compound & symmetry & theory & remark & estimated VBM–CBM gap [eV] \\
\hline
Sn$_{5}$SeTe$_{4}$ & I4/m, tetragonal & ML-HSE06 & - & 0.12 \\
NaCdPS$_{4}$ & I$\bar{4}$, tetragonal & ML-HSE06 & - & 3.86 \\
CeLi$_3$K$_{10}$Ge$_2$Sb$_2$As$_6$ & No. 2 & ML-HSE06 & - & 1.28 \\
Na$_{2}$MgRuH$_{6}$ & Fm$\bar{3}$m, cubic & ML-HSE06 & - & 3.91 \\
Sr$_{5}$CaAl$_{2}$O$_{8}$F$_{2}$ & Fmm2, orthorhombic & ML-HSE06 & - & 6.02 \\
CaMg$_{2}$Cd$_{3}$W$_{2}$O$_{12}$ & P$\bar{1}$, triclinic & ML-G0W0 with spin-orbit coupling & - & 4.55 \\
Bi$_{2}$AlSe$_{4}$Br & C2/m, monoclinic & ML-HSE06 & - & 1.90 \\
Nd$_{2}$Ta$_{2}$O$_{7}$Cl$_{2}$ & C2/m, monoclinic & ML-HSE06 & 4f levels left out & 4.62 \\